Estimates, from a fitted model

compound | ML-estimated E_g [eV]
Nb4Cu2O11 1.9
ZrP₂O₆F₂ 6.1
SnH₅CI₁.₇Br₁.₃N₂ (Amm2) 1.8
GdCoO₃ 1.3
Cd0.5Mg0.5WO4 4.0
CsGd0.99Nd0.01ZnS3 3.7
HgC₀.₄S₁.₆N₂ 2.9
NiSb₂S₂C₂ 1.1
Bi₂FeSe₄ 0.27
Yb₂InAg₃S₂Se₄ 1.3
Lu0.3Er0.7VO4 3.7
K₀.₂Na₁.₈SrGeS₄ 3.8
K2CoTe2 1.8
TiBiO3 2.5
Ca2Zn0.95Si0.05TeO6 4.4
NiPdO3 1.5
Zr2MnS6 1.5
SnZr₀.₈Ti₀.₂S₃ (Pnma) 1.2
Mn(BiSe₃)₂ (P4₂/mnm) 0.53
RbF3 3.7
NaAlSn3Se8 1.8
BaGe₀.₁₂B₃.₈₈S₇ 3.2
Hf₃SnS₇ 1.6
Na0.98Li0.02Cl 8.4